Estimates for ideal, clean interfaces

We ran surrogate r2SCAN+rVV10 on rhombohedral PtTe(0001) grown on orthorhombic Sr3GeO(100) (remark: this method failed a lab check: work of separation) and found that its work of separation is 1.14 J/m². We ran surrogate r2SCAN+rVV10 on hexagonal close-packed Os(0001) grown on cubic YSb(100) and found that its work of separation is 2.54 J/m². When P63mc Ru7B3(11-20) on Pm-3n V3Si(110) is calculated with surrogate r2SCAN+rVV10, the work of separation is 6.33 J/m². When Im-3m Li(110) on Pm-3m Ba3SnO(111) is calculated with surrogate r2SCAN+rVV10, the work of separation is 1.11 J/m². We ran surrogate r2SCAN+rVV10 on P63/mmc NiSb(10-11) on F-43m SiC(100) (remark: this method failed a lab check: work of separation) and found that its work of separation is 3.66 J/m². When P63/mmc TaS2(0001) on Pm-3m CuAu3(110) is calculated with surrogate r2SCAN+rVV10, the work of separation is 1.25 J/m². When tetragonal Pt3Ge(211) grown on hexagonal La(0001) is calculated with surrogate r2SCAN+rVV10, the work of separation is 3.96 J/m². We ran surrogate r2SCAN+rVV10 on cubic MgPd(110) grown on hexagonal YCuO2(11-20) (remark: this method failed a lab check: work of separation) and found that its work of separation is 1.23 J/m².